Compound	Theory	Remark	Mass density (ρ) [g cm⁻³]
amorphous SiGaInOx (Si:Ga:In = 71:16:13)	ML-r2SCAN+rVV10	a learned potential made the glass	3.1
amorphous Ga–Ge–Se (66 at.% Ga, 15 at.% Ge and 19 at.% Se)	ML-r2SCAN+rVV10	a learned potential made the glass	5.3
amorphous Mo–Co–B (39 at.% Mo, 17 at.% Co and 44 at.% B)	ML-r²SCAN	a learned potential made the glass	8.3
amorphous Ni54N17Nb26P3	ML-r²SCAN	a learned potential made the glass	8.2
amorphous Mo17Si5Se78	ML-r2SCAN+rVV10	a learned potential made the glass	4.4
amorphous Ge–Te–Se (20 at.% Ge, 56 at.% Te and 24 at.% Se)	ML-r2SCAN+rVV10	a learned potential made the glass	5.1
amorphous PLaOx (P:La = 53:47)	ML-r2SCAN+rVV10	a learned potential made the glass	4.6
Co–Ta–Zr glass (86 at.% Co, 9 at.% Ta and 5 at.% Zr)	ML-r²SCAN	a learned potential made the glass	9.9
amorphous SiAlBOx (Si:Al:B = 59:22:19)	ML-r2SCAN+rVV10	a learned potential made the glass	2.2
amorphous TiLaMgOx (Ti:La:Mg = 57:31:12)	ML-r2SCAN+rVV10	a learned potential made the glass	4.8
amorphous Zn71C16Se13 oxide	ML-r2SCAN+rVV10	a learned potential made the glass	5.0
amorphous lanthanum silicon oxide (Si/(La+Si) = 0.15)	ML-r2SCAN+rVV10	a learned potential made the glass	5.9
amorphous La-Hf-O-N (cation ratio La:Hf = 60:40, N/(N+O) = 0.33)	ML-r2SCAN+rVV10	a learned potential made the glass	7.4
amorphous AlSiYHfOx (Al:Si:Y:Hf = 42:29:18:11)	ML-r2SCAN+rVV10	a learned potential made the glass	4.1
amorphous TaTiPbOx (Ta:Ti:Pb = 40:37:23)	ML-r2SCAN+rVV10	a learned potential made the glass	6.8
amorphous Fe73P22Ta5	ML-r²SCAN	a learned potential made the glass	7.8
amorphous PAlSiBOx (P:Al:Si:B = 32:26:22:20)	ML-r2SCAN+rVV10	a learned potential made the glass	2.3
amorphous Cr–As–Se (22 at.% Cr, 35 at.% As and 43 at.% Se)	ML-r2SCAN+rVV10	a learned potential made the glass	4.7
amorphous C56B34Al10 oxynitride with 18% N	ML-r2SCAN+rVV10	a learned potential made the glass	2.7
amorphous Si-B-Mg-O-N (cation ratio Si:B:Mg = 56:36:8, N/(N+O) = 0.4)	ML-r2SCAN+rVV10	a learned potential made the glass	2.4
amorphous ZnWOx (Zn:W = 66:34)	ML-r2SCAN+rVV10	a learned potential made the glass	6.0
amorphous Si80Al20 oxynitride with 63% N	ML-r2SCAN+rVV10	a learned potential made the glass	2.9
amorphous Ni–Al–Si–P (21 at.% Ni, 7 at.% Al, 63 at.% Si and 9 at.% P)	ML-r²SCAN	a learned potential made the glass	4.1
amorphous SiAlMgOx (Si:Al:Mg = 50:27:23)	ML-r2SCAN+rVV10	a learned potential made the glass	2.7